Within ML-DFT (r2SCAN), the (102) surface of NdMnAsO (P4/nmm) (from the bulk band edges) (remark: 4f levels left out) is found to have an E_vac − E_VBM of 3.92 eV. the interface between Sc3RuC4 and GaN (10-10) was studied in ML-r2SCAN with HSE06 band edges (remark: this method failed a lab check), where its Schottky barrier height for electrons equals 1.05 eV. Within ML-r2SCAN+rVV10, amorphous TeSiGeON (16.9 at.% Te, 14.6 at.% Si, 6.9 at.% Ge, 30.8 at.% O and 30.8 at.% N) (remark: a learned potential made the glass) is found to have a modulus of elasticity in tension of 80 GPa. Ge6As10O21 (P-1, triclinic) was studied in ML-DFT (r2SCAN), where its B0 equals 14.5 GPa. Within ML-HSE06 with spin–orbit coupling, the Si0.375Ge0.59375Sn0.03125–In0.25Ga0.75As0.625P0.375 heterointerface, strained to Si (001) (remark: this method failed a lab check) is found to have a ΔEv (Si0.375Ge0.59375Sn0.03125 relative to In0.25Ga0.75As0.625P0.375) of 0.36 eV. A Zn interstitial in aluminium orthophosphate (Cmcm, orthorhombic) was studied in an ML model of the study of a defect (r2SCAN, against HSE06's band edges, with one trapped carrier's self-interaction removed) (remark: further charges may be stable), where its E_f(defect) at EF = (EV + EC)/2 for the most favorable chemical potentials equals 3.21 eV. the 1L ZrS2/Ir (111) interface was studied in ML-r2SCAN+rVV10, where its Wad (unrelaxed) equals 1.67 J/m². Within ML-r2SCAN with HSE06 band edges, ErPt3 on Ge(110) (remark: this method failed a lab check; 4f levels left out) is found to have a Schottky barrier height for electrons of 0.63 eV. a cubic YP (100)/tetragonal CdAs2 (100) junction was studied in ML-r2SCAN+rVV10 (remark: this method failed a lab check), where its work of separation W_sep equals 0.73 J/m². barium cadmium antimonide (BaCd2Sb2) (P-3m1, trigonal) was studied in ML-DFT (r2SCAN), where its mean κ_lat at 300 K with no phonon–isotope scattering (r2SCAN phonon BTE) equals 2.61 W/mK. Within ML-DFT (r2SCAN), ScRhGe (P-62m) is found to have an intrinsic resistivity at 300 K of 40.0 micro-ohm cm. Within ML-hybrid DFT (HSE06), barium iron fluoride (Ba2FeF6) (Cmce, orthorhombic) is found to have an estimated band gap of 4.19 eV. Within ML-r2SCAN+rVV10, a body-centered cubic K (100)/orthorhombic InPO4 (011) junction (remark: this method failed a lab check) is found to have a work of separation W_sep of 1.59 J/m². Within an ML model of a dielectric-dependent hybrid with spin–orbit coupling, the SrHfO3–BaSnO3 heterointerface, strained to Ca0.5Pb0.5SnO3 (001) (remark: this method failed a lab check) is found to have a ΔEc (BaSnO3 relative to SrHfO3) of -3.07 eV. francium potassium bromide (FrKBr2) (R-3m, rhombohedral) was studied in ML-r2SCAN+rVV10, where its B0 equals 14.7 GPa. Within ML-DFT (r2SCAN), the (001) facet of NaBa2B17C (P4/n, tetragonal) is found to have an E_vac − E_VBM of 3.02 eV.